Machine-learning estimates, not calculations

At the ML-HSE06 level, a single Hf vacancy paired with a single P atom replacing O at nearest-neighbour distance in polar orthorhombic HfO2 (remark: shallow levels aren't counted) shows a thermodynamic +5/+3 level above the valence band of 1.55 eV.
At the ML-r2SCAN level, the Ge interstitial carrying total charge +2 in ZrO2 (space group P21/c) (monoclinic) shows a long-range migration barrier of 2.67 eV.
According to estimated HSE06, the Ca_Cd-Cu_i complex in zinc-blende CdTe (space group F-43m) has a binding energy (positive if they attract) (Ca_Cd(0) + Cu_i(+1) → Ca_Cd–Cu_i(+1)) of 0.12 eV.
According to estimated HSE06, an interstitial N atom immediately neighbouring an extra Be atom between lattice sites in wurtzite AlN has a fixed-charge binding energy (q = -1) of 2.55 eV.
According to ML-predicted HSE06, Si on C's site next to interstitial K in diamond has a binding energy with pair and constituents neutral of -0.19 eV.
According to surrogate HSE06, Ge on Ga's site next to interstitial Li in wurtzite GaN has a binding energy (Fermi level at the conduction band's bottom) of -0.47 eV.
At the ML-estimated r2SCAN level, Co interstitial, q = +2 in Ga2O3 (β-phase) shows a migration enthalpy of 0.3 eV.
According to ML-predicted HSE06, N on the O sublattice in the first coordination shell of a vacancy on the Si sublattice in Si2N2O (space group Cmc21) has a binding energy (positive if they attract) (N_O(-1) + v_Si(-4) → N_O–v_Si(-5)) of -2.09 eV.
According to ML-HSE06, Zr in place of one B atom paired with a missing N atom in hexagonal BN has a pair binding energy for a Fermi level at the conduction band's bottom of 3.64 eV.
According to surrogate HSE06, one H atom in an interstitial position with the Fe_i defect as its nearest neighbour in zinc-blende GaSb has a reaction energy gain for Fe_i(+1) + H_i(-1) → Fe_i–H_i(0) of 0.79 eV.
At the ML-HSE06 level, O on C's site next to Te on Si's site in 3C-SiC shows a charge-neutral pair binding energy of 1.97 eV.
According to ML-estimated HSE06, F at an As site beside C in place of one As atom in zinc-blende AlAs has a complex binding energy, C_As(-1) + F_As(+1) → C_As–F_As(0) of 0.46 eV.
At the ML-HSE06 level, a nearest-neighbor pair of a vacant silicon site and aluminum substituting for silicon in alpha-quartz SiO2 (space group P3221) shows a E_B (neutral) of 1.82 eV.
According to ML-predicted HSE06, substitutional Pd on the Ge site next to C occupying one Si site in zinc-blende SiGe (space group F-43m) (an ordered alloy) has a binding energy of the complex formed via C_Si(0) + Pd_Ge(-2) → C_Si–Pd_Ge(-2) of 0.3 eV.
At the surrogate HSE06 level, the Hf_Y-C_i pair in cubic Y2O3 (space group Ia-3) shows an association energy for Hf_Y(0) + C_i(-2) → Hf_Y–C_i(-2) of 0.74 eV.
At the ML-estimated HSE06 level, substitutional Na on the Ga site and W at a site normally held by Ga side by side in zinc-blende GaAs shows a binding energy in the neutral charge state of 2.25 eV.
According to surrogate HSE06, the Fe-on-Si substitution adjacent to the V_Si defect in HfSiO4 (space group I41/amd) (remark: shallow levels aren't counted) has a transition level above valence band (-4/-5) of 3.51 eV.
At the ML-estimated HSE06 level, one Cl atom in place of a host O atom and the P_O substitutional defect side by side in α-Al2O3 (space group R-3c) shows an energy gain upon Cl_O(+1) + P_O(-1) → Cl_O–P_O(0) of 0.87 eV.
At the ML-estimated HSE06 level, the nearest-neighbour pair of Al at a site normally held by La and the C_i defect in hexagonal La2O3 shows an association energy for Al_La(0) + C_i(+4) → Al_La–C_i(+4) of 1.48 eV.
At the ML-HSE06 level, substitutional Cd on the In sublattice paired with substitutional Na on the In sublattice in zinc-blende InP (space group F-43m) shows a stabilization energy of the pair in Cd_In(-1) + Na_In(-1) → Cd_In–Na_In(-2) of -0.09 eV.
According to ML-predicted HSE06, Al on W's site next to Na on W's site in bulk 2H-WSe2 has an association energy for Al_W(-1) + Na_W(-1) → Al_W–Na_W(-2) of 0.94 eV.
According to ML-HSE06, the first-neighbour pair formed by the S_N substitutional defect and one Ca atom in place of a host Si atom in β-Si3N4 has an energy gain upon Ca_Si(-2) + S_N(+1) → Ca_Si–S_N(-1) of 1.81 eV.
At the surrogate r2SCAN level, Pd_Ge bound to a nearest-neighbour Ge vacancy, q = -2 in Ge (diamond-cubic) shows an energy barrier for diffusion (excluding formation) of 1.03 eV.
According to estimated HSE06, Hf substituting for Ge paired with As substituting for O at nearest-neighbour distance in α-quartz GeO2 has a binding energy (Fermi level at the host's own trapped hole's level) of 2.03 eV.
According to estimated HSE06, Pd on Si's site next to Sn on Si's site in c-Si has a binding energy (positive if they attract) (Fermi level at mid-gap) of 0.24 eV.
According to ML-HSE06, Ba on Zn's site next to Nb on Zn's site in cubic ZnSe has a complex binding energy, Ba_Zn(0) + Nb_Zn(+1) → Ba_Zn–Nb_Zn(+1) of 0.13 eV.
According to estimated HSE06, the 1NN complex of Y occupying one Sn site with Zn on the Sn sublattice in rutile SnO2 (remark: shallow levels aren't counted) has a transition level above valence band (-1/-2) of 1.61 eV.
According to estimated HSE06, C substituting for Cu adjacent to the P_O substitutional defect in cuprite Cu2O has an energy lowering upon pairing, C_Cu(+1) + P_O(0) → C_Cu–P_O(+1) of 1.82 eV.
At the ML-predicted HSE06 level, the nearest-neighbour pair of substitutional Al on the Mo site and the La_Mo substitutional defect in 2H-MoS2 shows a binding energy of the neutral pair of 1.37 eV.
At the ML-HSE06 level, La on the Zr sublattice in the first coordination shell of an interstitial Li atom in HfZrO4 (space group Pc) (an ordered alloy) (remark: shallow levels aren't counted) shows a ε(+1/0) referenced to the valence band edge of 0.62 eV.
At the surrogate HSE06 level, the Be_Mg-V_Mg pair in MgO (space group Fm-3m) shows a defect-pair binding energy for Be_Mg(+1) + v_Mg(0) → Be_Mg–v_Mg(+1) of 1.02 eV.
According to ML-predicted HSE06, a complex of a cadmium dopant on an indium site and a vanadium interstitial in bixbyite indium sesquioxide (space group Ia-3, cubic) has an E_bind (Cd_In^- + vanadium_i^3+ ⇌ (Cd_In-vanadium_i)^2+, positive if bound) of 1.74 eV.